Approximate values: calculated results with some random noise added.

Modelling the (Cl$_{\mathrm{O}}$–N$_{\mathrm{O}}$) defect complex in β-gallia (remark: Cl_O–N_O(+4) may not be converged) with approximate DFT (r2SCAN), one finds that the E$_{b}$ (energy cost of separating the pair) for (Cl$_{\mathrm{O}}$-N$_{\mathrm{O}}$)$^{+4}$ formed from Cl$_{\mathrm{O}}^{+1}$ + N$_{\mathrm{O}}^{+3}$ is -1.58 eV.
The approximate r2SCAN (Ansatz, unrelaxed, k points: 2, spin orbit: False) result for the E$_{seg}$ (bulk → site) of substitutional Sn on Si site 1 of plane 4, with 4 Si nearest neighbors, in sample 14 of an amorphous Ti$_{0.50}$Si$_{0.50}$ contact to Si is 0.00 eV.
Result for the (C$_{\mathrm{Si}}$–O$_{\mathrm{i}}$) defect complex in 4H-carborundum (remark: C_Si–O_i(+1) can rearrange into a lower defect; C_Si–O_i can rearrange into a lower defect), approximate hybrid DFT (HSE06) level, donor level (+1/0) below E$_{c}$: about 1.61 eV.
Result for Fe on Ga's site next to a vacancy of N in wurtzite GaN (P63mc), approximate hybrid DFT (HSE06) level, E$_{b}$ (energy cost of separating the pair) for Fermi energy at the conduction band edge: 2.13 eV.
For substitutional In on Si site 1 of plane 4, with 4 Si nearest neighbors, in sample 2 of an amorphous Ti$_{0.33}$Si$_{0.67}$ contact to Si, approximate r2SCAN (Ansatz, on VASP's structure, spin orbit: False) gives the electron barrier height shift as 0.5 eV.
Result for interstitial oxygen at the interface of silicon grown on (001)-oriented Si$_{0.75}$Ge$_{0.25}$ (1.66×10¹⁴ per cm²) (remark: the alloy is an ordered stand-in; a nearly equal site gives another shift), approximate DFT (r2SCAN) level, dopant energy in bulk Si relative to bulk Si$_{0.75}$Ge$_{0.25}$: 0.02 eV.
